Surrogate-model predictions

{"formula": "4H-silicon carbide", "sg": "P6₃mc", "case": "Li–Be defect pair (Liᵢ–Be_{Si})", "xc": "estimated hybrid DFT (HSE06)", "remark": "shallow levels aren't counted", "acceptor ionization energy (0/-1) [eV]": 0.49}
{"formula": "2H-tungsten disulfide", "case": "Si–C defect pair (SiW–CW)", "xc": "ML-hybrid DFT (HSE06)", "remark": "shallow levels aren't counted", "transition level ε(-1/-2) measured from the VBM [eV]": 0.69}
{"formula": "HfSiO4", "sg": "I41/amd", "case": "Nb on Si's site next to Si on Hf's site", "xc": "ML-estimated hybrid DFT (HSE06)", "remark": "shallow levels aren't counted", "transition level ε(+2/+1) measured from the VBM [eV]": 0.34}
{"formula": "2H-aluminum nitride", "case": "K–Cl defect pair (Kᵢ–Clᵢ)", "xc": "ML-hybrid DFT (HSE06)", "remark": "shallow levels aren't counted", "transition level ε(+2/+1) measured from the VBM [eV]": 2.58}
{"formula": "alpha-gallium nitride", "case": "K–F defect pair (Kᵢ–Fᵢ)", "xc": "ML-estimated hybrid DFT (HSE06)", "remark": "shallow levels aren't counted", "transition level ε(+1/0) measured from the VBM [eV]": 0.28}
{"formula": "alpha-alumina", "case": "O–Lu defect pair (Oᵢ–Lu_{Al})", "xc": "ML-hybrid DFT (HSE06)", "remark": "shallow levels aren't counted", "transition level ε(+1/0) measured from the VBM [eV]": 1.2}
{"formula": "diamond-cubic Ge", "sg": "Fd-3m", "case": "B on Ge's site next to interstitial C", "xc": "ML-estimated hybrid DFT (HSE06)", "remark": "shallow levels aren't counted", "acceptor ionization energy (0/-1) [eV]": 0.52}
{"formula": "zinc-blende gallium arsenide", "sg": "F4̄3m", "case": "N–F defect pair (NAs–FAs)", "xc": "ML-estimated hybrid DFT (HSE06)", "remark": "shallow levels aren't counted", "transition level ε(0/-2) measured from the VBM [eV]": 1.31}
{"formula": "α-quartz silica", "sg": "P3₂21", "case": "Zn–S defect pair (ZnSi–SO)", "xc": "surrogate hybrid DFT (HSE06)", "remark": "shallow levels aren't counted", "transition level ε(-1/-2) measured from the VBM [eV]": 4.3}
{"formula": "zinc-blende Si₀.₅Ge₀.₅", "sg": "F4̄3m", "case": "Sc–Ag defect pair (ScGe–AgGe), alloy with ordered site occupancy", "xc": "surrogate hybrid DFT (HSE06)", "remark": "shallow levels aren't counted", "acceptor ionization energy (0/-1) [eV]": 0.23}
{"formula": "monoclinic hafnium oxide", "sg": "P2₁/c", "case": "Mn–I defect pair (MnHf–IO)", "xc": "surrogate hybrid DFT (HSE06)", "remark": "shallow levels aren't counted", "transition level ε(-1/-2) measured from the VBM [eV]": 4.58}
{"formula": "monoclinic zirconia", "sg": "P2₁/c", "case": "Mn–vacancy defect pair (Mnᵢ–v_{O})", "xc": "ML-hybrid DFT (HSE06)", "remark": "shallow levels aren't counted", "transition level ε(+3/+2) measured from the VBM [eV]": 2.94}
{"formula": "alpha-quartz GeO2", "sg": "P3121", "case": "Ge on O's site next to interstitial Be", "xc": "ML-hybrid DFT (HSE06)", "remark": "shallow levels aren't counted", "transition level ε(+5/+4) measured from the VBM [eV]": 0.11}
{"formula": "cubic indium phosphide", "sg": "F4̄3m", "case": "S–Mn defect pair (SP–MnIn)", "xc": "surrogate hybrid DFT (HSE06)", "remark": "shallow levels aren't counted", "transition level ε(+1/0) measured from the VBM [eV]": 0.14}
{"formula": "ordered Hf₀.₅Zr₀.₅O₂", "sg": "Pc", "case": "Ta–Sr defect pair (TaHf–SrZr), alloy with ordered site occupancy", "xc": "ML-hybrid DFT (HSE06)", "remark": "shallow levels aren't counted", "transition level ε(-2/-3) measured from the VBM [eV]": 5.3}
{"formula": "IGZO", "sg": "P2/m", "case": "vacancy–Na defect pair (VZn–NaIn), alloy with ordered site occupancy", "xc": "ML-estimated hybrid DFT (HSE06)", "remark": "shallow levels aren't counted", "transition level ε(-1/-3) measured from the VBM [eV]": 1.95}